Output of a DFT surrogate for real and hypothetical materials (not calculations).

When Pb(111) deposited on Si-terminated X1 oxyorthosilicate-structured La2SiO5(010) is calculated with ML-r2SCAN+rVV10 with HSE06 band edges, the E_c − E_F at the interface is 2.20 eV.
We ran ML-r2SCAN+rVV10 with HSE06 band edges on Sb(0001) deposited on zabuyelite-structured Li2CO3(001) and found that its E_c − E_F at the interface is 4.08 eV.
We ran ML-r2SCAN+rVV10 with HSE06 band edges on Ru(0001) deposited on M′-fergusonite-structured YTaO4(010) and found that its E_c − E_F at the interface is 1.28 eV.
We ran ML-r2SCAN+rVV10 with HSE06 band edges on In(101) on BeAl2O4(100) (olivine structure) and found that its E_c − E_F at the interface is 4.50 eV.
When Cr(110) deposited on litharge-structured PbO(001) is calculated with ML-r2SCAN+rVV10 with HSE06 band edges, the E_c − E_F at the interface is 0.54 eV.
When NiAl(110) deposited on β-NaFeO2-structured LiGaO2(010) is calculated with ML-r2SCAN+rVV10 with HSE06 band edges, the E_c − E_F at the interface is 1.28 eV.
When Zn(0001) deposited on rock salt-structured SrO(110) is calculated with ML-r2SCAN+rVV10 with HSE06 band edges, the E_c − E_F at the interface is 1.46 eV.
We ran ML-r2SCAN+rVV10 with HSE06 band edges on Rh(001) deposited on wolframite-structured InTaO4(010) and found that its E_c − E_F at the interface is 2.00 eV.